SnF4 (tin(IV) fluoride) [Fdd2, orthorhombic] was studied in ML-r2SCAN+U, where its estimated band gap equals 4.40 eV.